* CaLa2O4 (space group I-42d): ML-r2SCAN electron effective mass m* 1.50 m_0
* In5P3S3 (space group Cm): ML-r2SCAN electron effective mass m* 0.153 m_0
* monoclinic RbHBrI (space group Cm, No. 8): ML-r2SCAN+rVV10 electron effective mass m* 0.39 m_0
* K3Na2In4I9 (space group I4/mmm): ML-r2SCAN+rVV10 electron effective mass m* 0.36 m_0
* tetragonal Sr7La7Ga7B2O31 (space group I4mm, No. 107): ML-r2SCAN, without spin-orbit coupling, over all directions electron effective mass m* 0.58 m_0
* RbSbOBr4 (space group C2/m): ML-r2SCAN+rVV10 electron effective mass m* 0.59 m_0
* LaSn3Au6F27 (space group P2221): ML-r2SCAN electron effective mass m* 9.5 m_0
* triclinic Hf2TaNbV6O24 (space group P-1, No. 2): ML-r2SCAN electron effective mass m* 1.69 m_0
* Sr11H9At2PO2 (space group P-1): ML-r2SCAN+rVV10 electron effective mass m* 1.31 m_0
* orthorhombic MgEu4F10 (space group Immm, No. 71): ML-r2SCAN electron effective mass m* 0.54 m_0
* Li3AuTe2 (space group Ibam): ML-r2SCAN electron effective mass m* 0.37 m_0
* orthorhombic Cd2(TeO3)F2 (space group Pnma, No. 62): ML-r2SCAN+U electron effective mass m* 1.47 m_0
* tetragonal Li4RuO4 (space group I4/m, No. 87): ML-r2SCAN electron effective mass m* 9.9 m_0
* triclinic Mg2Fe3NiBr12 (space group P-1, No. 2): ML-r2SCAN+U+rVV10 electron effective mass m* 15.5 m_0
* monoclinic Ca2As2O7 (space group C2/c, No. 15): ML-r2SCAN electron effective mass m* 0.52 m_0
* triclinic C5H6N10O (space group P-1, No. 2): ML-r2SCAN+rVV10 electron effective mass m* 8.3 m_0
* rhombohedral Cs2LiDyCl6 (space group R-3m, No. 166): ML-r2SCAN+rVV10 electron effective mass m* 2.29 m_0
* rhombohedral Rb4CdI6 (space group R-3c, No. 167): ML-r2SCAN+rVV10 electron effective mass m* 0.49 m_0
* rhombohedral Y2Te2O (space group R-3m, No. 166): ML-HSE06 + spin-orbit coupling electron effective mass m* 0.51 m_0
* monoclinic ZrSnCo2Sb2 (space group Pm, No. 6): ML-r2SCAN electron effective mass m* 1.61 m_0
* triclinic C17H15BrO2S (space group P-1, No. 2): ML-r2SCAN+rVV10 electron effective mass m* 6.7 m_0
* monoclinic MgZnInFeTe6 (space group C2/c, No. 15): ML-r2SCAN+U electron effective mass m* 1.74 m_0
* SrCuCrF6 (space group P21): ML-r2SCAN+U electron effective mass m* 6.8 m_0
* monoclinic Lu2Ge2Bi4O13 (space group P21/c, No. 14): ML-r2SCAN electron effective mass m* 1.11 m_0
* Bi6MgO7(PO4)2 (space group C2): ML-r2SCAN electron effective mass m* 0.67 m_0
* orthorhombic CoNbVO6 (space group Pca21, No. 29): ML-r2SCAN+U electron effective mass m* 5.3 m_0
* K3Bi3TiS8 (space group R-3m): ML-r2SCAN+rVV10 electron effective mass m* 3.8 m_0
* trigonal Ca3Al3NbSi2O14 (space group P321, No. 150): ML-r2SCAN electron effective mass m* 4.8 m_0
* monoclinic In3AsSe2S (space group Cm, No. 8): ML-r2SCAN electron effective mass m* 0.129 m_0
* Mn3Cd2Ag2Au2O12 (space group P2/c): ML-r2SCAN electron effective mass m* 2.10 m_0
* trigonal BeTl2Re3Se2Cl24 (space group P3, No. 143): ML-r2SCAN+rVV10 electron effective mass m* 13.3 m_0
* monoclinic BaGa2Si2O8 (space group P21/c, No. 14): ML-r2SCAN electron effective mass m* 0.47 m_0